Surrogate-model predictions

Q: What does surrogate r²SCAN+rVV10 give for a Pnma SnSe(100)/R-3m RbYS2(0001) stack?
A: The work of interfacial separation is 0.22 J m-2.

Task: estimate the surrogate r²SCAN+rVV10 result for a Fdd2 Y3Ge5(011)/Fm-3m YP(100) stack.
Answer: work of interfacial separation 1.34 J m-2

Task: estimate the surrogate r²SCAN+rVV10 result for a Cmmm Ta5B6(111)/Fm-3m Al(100) stack.
Answer: work of interfacial separation 3.22 J m-2

Task: estimate the surrogate r²SCAN+rVV10 result for an Imma MgB7(010)/Pnma LaInO3(100) stack.
Answer: work of interfacial separation 2.86 J m-2

Q: What does surrogate r²SCAN+rVV10 give for an Im-3m Ra(100)/Pm-3m BaSnO3(100) stack (remark: this method failed a lab check: work of separation)?
A: The work of interfacial separation is 1.91 J m-2.

Task: estimate the surrogate r²SCAN+rVV10 result for a Fm-3m InTe(100)/Pnma TcP3(100) stack (remark: this method failed a lab check: work of separation).
Answer: work of interfacial separation 0.91 J m-2

Q: What does surrogate r²SCAN+rVV10 give for a R-3m BaGeF6(10-10)/Fm-3m Rb2PbCl6(100) stack?
A: The work of interfacial separation is 0.42 J m-2.

Task: estimate the surrogate r²SCAN+rVV10 result for an Immm V3B4(112)/Fm-3m Na2Se(111) stack (remark: this method failed a lab check: work of separation).
Answer: work of interfacial separation 0.64 J m-2

Task: estimate the surrogate r²SCAN+rVV10 result for Pbca HfO2(010) on Cmcm Ca3VN3(100).
Answer: work of interfacial separation 1.34 J m-2

Q: What does surrogate r²SCAN+rVV10 give for a Pm-3m YPd3(110)/I4/mcm Ir3Si(001) stack?
A: The work of interfacial separation is 3.79 J m-2.

Q: What does surrogate r²SCAN+rVV10 give for a Pm-3m Sr3BiN(110)/R-3m RbPrSe2(10-14) stack?
A: The work of interfacial separation is 0.68 J m-2.

Q: What does surrogate r²SCAN+rVV10 give for a Fddd TiSi2(001)/Fm-3m Ag(110) stack?
A: The work of interfacial separation is 2.24 J m-2.